Estimated by a model fitted to DFT

ML-HSE06 predicts that the 1NN complex of a single N atom replacing O with the O vacancy in HfO2 (space group Pca21) (remark: shallow levels aren't counted) has a ε(+1/0) − E_V of 4.08 eV.
estimated HSE06 gives the nearest-neighbour pair of the Se_C substitutional defect and Pd on the C sublattice in 3C-SiC (remark: shallow levels aren't counted) a +2/+1 charge-state transition energy above the VBM of 0.87 eV.
ML-HSE06 gives the nearest-neighbour configuration of Ca occupying one Al site and substitutional Sb on the Al site in alpha-Al2O3 (space group R-3c) (remark: shallow levels aren't counted) a transition level above valence band (+1/-1) of 5.02 eV.
ML-predicted HSE06 predicts that zinc in place of one gallium atom beside silver on the gallium site in wurtzite GaN (remark: shallow levels aren't counted) has a E(-1/-2) − E_VBM of 1.35 eV.
ML-estimated HSE06 gives a complex of the P_C substitutional defect and Pd substituting for C at nearest-neighbour separation in C (space group Fd-3m) (remark: shallow levels aren't counted) a location of ε(+1/0) above the valence band edge of 1.47 eV.
ML-estimated HSE06 predicts that the O_N-O_N complex in wurtzite AlN (remark: shallow levels aren't counted) has a (0/-2) level measured from the valence band maximum of 5.57 eV.
surrogate HSE06 gives the 1NN complex of In on the Hf sublattice with the Li interstitial in HfZrO4 (space group Pc) (an ordered alloy) (remark: shallow levels aren't counted) a (+1/0) level measured from the valence band maximum of 0.47 eV.
ML-estimated HSE06 gives the nearest-neighbour configuration of Na occupying one Si site and a single C atom replacing Si in alpha-quartz SiO2 (space group P3221) (remark: shallow levels aren't counted) a location of ε(0/-1) above the valence band edge of 2.14 eV.
ML-predicted HSE06 predicts that substitutional Sn on the Si sublattice beside Br in place of one N atom in beta-Si3N4 (remark: shallow levels aren't counted) has a transition level for 0/-2 relative to the VBM of 4.63 eV.